Learned estimates of DFT results (not first-principles results):

ML-r²SCAN+rVV10 gives a-B2O3–SiO2–Li2O (60.3 mol% B2O3, 27.6 mol% SiO2, 12.1 mol% Li2O) (remark: a learned potential made the glass) a formation energy of -2.61 eV/atom.
ML-r²SCAN+rVV10 predicts that a-La2O3–TiO2–Al2O3 (47.6 mol% La2O3, 41.3 mol% TiO2, 11.1 mol% Al2O3) (remark: a learned potential made the glass) has a formation energy of -3.61 eV/atom.
ML-r²SCAN+rVV10 gives amorphous Si18As17Se38Te27 (remark: a learned potential made the glass) a formation energy of -0.14 eV/atom.
ML-r²SCAN+rVV10 predicts that amorphous B43W22N25H10 at 2.199 g/cm³ (remark: a learned potential made the glass) has a formation energy of -0.35 eV/atom.
ML-r²SCAN+rVV10 predicts that amorphous Ge60Mg10S30 (remark: a learned potential made the glass) has a formation energy of -0.24 eV/atom.
ML-r²SCAN+rVV10 predicts that a-Nb2O5-P2O5 (molar ratio 57:43) (remark: a learned potential made the glass) has a formation energy of -2.62 eV/atom.
ML-r²SCAN+rVV10 predicts that amorphous Pt66H16O6N12 at 2.371 g/cm³ (remark: a learned potential made the glass) has a formation energy of -0.04 eV/atom.
ML-r²SCAN+rVV10 predicts that a-Al25B75 (ρ = 2.282 g/cm³) (remark: a learned potential made the glass) has a formation energy of 0.17 eV/atom.